Values estimated by a neural network for real and hypothetical materials (not simulated directly).

ErMg(111) on top of Nd2O2S(0001) was studied in ML-r²SCAN+rVV10, where its closest atomic contact across the interface equals 2.09 Å.
Within ML-r²SCAN+rVV10, VNi3(001) on top of PbTe(111) is found to have a closest atomic contact across the interface of 2.56 Å.
Within ML-r²SCAN+rVV10, R-3m RbDyS2(0001) on R-3c Al2O3(01-12), fit 2 is found to have a closest atomic contact across the interface of 3.04 Å.
NaHoS2(10-14) on top of Ca2ZnN2(110) was studied in ML-r²SCAN+rVV10, where its closest atomic contact across the interface equals 2.40 Å.
PrMg2(110) on top of hexagonal CdS(10-10) was studied in ML-r²SCAN+rVV10, where its closest atomic contact across the interface equals 2.51 Å.
HfB2(10-11) on top of tetragonal HfO2(100), coincidence cell 3 was studied in ML-r²SCAN+rVV10, where its closest atomic contact across the interface equals 1.61 Å.
BaMgF4(010) on top of ZrSiO4(110) was studied in ML-r²SCAN+rVV10, where its closest atomic contact across the interface equals 2.13 Å.
Cu3Al(100) on top of B6P(10-11) was studied in ML-r²SCAN+rVV10, where its closest atomic contact across the interface equals 2.08 Å.
Within ML-r²SCAN+rVV10, MoN(10-10) on top of Se(10-10) is found to have a closest atomic contact across the interface of 2.29 Å.
Within ML-r²SCAN+rVV10, CdZnTe2(112) [zincblende (110)] on top of Li2Te(111) is found to have a closest atomic contact across the interface of 2.73 Å.
Within ML-r²SCAN+rVV10, P63mc ZnS(10-10) [4H polytype] on R-3c InF3(01-12) is found to have a closest atomic contact across the interface of 1.96 Å.
Pm-3m TiIr3(100) on I-42d CuInSe2(110) was studied in ML-r²SCAN+rVV10, where its closest atomic contact across the interface equals 2.42 Å.
Fm-3m PaN(110) on Fddd TiSi2(001), fit 4 was studied in ML-r²SCAN+rVV10, where its closest atomic contact across the interface equals 2.10 Å.
hexagonal MoTe2(0001) on top of CrSb(0001) was studied in ML-r²SCAN+rVV10, where its closest atomic contact across the interface equals 2.76 Å.
I4/mmm Ca4P2O(001) on Cmcm Ta3N5(001) was studied in ML-r²SCAN+rVV10, where its closest atomic contact across the interface equals 2.35 Å.
Sb2S3(100) on top of HfGeTe4(010) was studied in ML-r²SCAN+rVV10, where its closest atomic contact across the interface equals 3.30 Å.
Within ML-r²SCAN+rVV10, NaH(100) on top of HoN(100), coincidence cell 2 is found to have a closest atomic contact across the interface of 2.40 Å.
Within ML-r²SCAN+rVV10, P63/mmc CuScO2(10-10) on Pm-3m AuZn(110) is found to have a closest atomic contact across the interface of 1.99 Å.
YMg(110) on top of CuInS2(101) was studied in ML-r²SCAN+rVV10, where its closest atomic contact across the interface equals 2.49 Å.
Within ML-r²SCAN+rVV10, Zr2Ni(110) on top of Si3Ge(210) [diamond structure (310)] is found to have a closest atomic contact across the interface of 2.42 Å.
NbRu(101) on top of MoSi2(101) was studied in ML-r²SCAN+rVV10, where its closest atomic contact across the interface equals 2.35 Å.
Within ML-r²SCAN+rVV10, MgMoN2(10-10) on top of ZrS2(0001) is found to have a closest atomic contact across the interface of 2.45 Å.
Within ML-r²SCAN+rVV10, BaTe(100) on top of Pd20Te7(01-12) is found to have a closest atomic contact across the interface of 2.66 Å.
IrO2(110) on top of K2PtCl6(111) was studied in ML-r²SCAN+rVV10, where its closest atomic contact across the interface equals 2.29 Å.